Surrogate-model predictions for possibly hypothetical materials

[ML-r²SCAN] Pt3CuGd8O16 (Cmce): electronic polarisability = 52 Å³ per formula unit
[ML-r2SCAN+rVV10] Y4As2TeSi (P2/m): bulk modulus B = 75 GPa
[ML-r²SCAN] TaErBa2O6 (P21/c): F_vib(100 K) = 48 meV per atom
[ML-r2SCAN+rVV10] P-4m2 AlInAs2(100) [zincblende (110)] on Pnma LaScO3(001), fit 2: minimum atom–atom distance between film and substrate = 1.8 Å
[ML-r2SCAN+rVV10] fcc Co(100) grown on VB(111): contact potential = -0.2 eV
[ML-r²SCAN] Sr4Ca5Mg2 (P2/m): mean imaginary dielectric constant ε₂ due to interband transitions at wavelengths of 800 to 2500 nm = 26
[ML-r²SCAN] Y3Ge7Si2 (Imm2): imaginary part of the dielectric constant due to interband transitions at 3 eV = 18
[ML-r²SCAN] AlCdPS (R3m), T = 300 K: thermal diffusivity of the lattice = 12 mm²/s